Read every value below as a machine-learned estimate of what the stated method would give, not as a calculation or measurement. Some random noise has been added.

Turning to a single Pt interstitial as a nearest neighbour of W on the B sublattice in bulk hexagonal BN, the surrogate HSE06 defect binding energy (pair and separate parts all uncharged, positive means bound) amounts to about 1.5 eV.
The surrogate r2SCAN value of the interfacial work of separation for Rh(111) deposited over Cl at 3.1 atoms per nm² on CoSi(001) (FeSi structure) (remark: not checked against measurements) is about 1.2 J/m².
In the surrogate HSE06 description of a single Cr interstitial paired with the Ag_i defect at nearest-neighbour distance in Ge, the pair stabilization energy (energy saved by combining two neutral defects into a neutral complex) is 0.3 eV.
With exchange and correlation described by surrogate HSE06, the pair binding strength (energy by which the neutral pair lies below its separate neutral constituents) for a pair of adjacent defects in germanium comprising a substitutional Ga atom and an interstitial Ag atom is 1.2 eV.
For the minimum segregation energy (interface minus semiconductor interior, at the most favourable site) of one Ni atom in an interstitial position at the boundary between SiGe(001) and a film of Yb3Si5 (remark: an idealized interface), surrogate r2SCAN yields about -1.15 eV.
For one Ti atom in an interstitial position and a single Zr interstitial on neighbouring sites in diamond, we find the surrogate HSE06 neutral-state binding energy to be 6.0 eV.
The surrogate HSE06 pair binding energy (energy of the isolated neutral defects minus that of the neutral pair) for Bi at a site normally held by As with substitutional Se on the As site as its nearest neighbour in BAs is 0.64 eV.
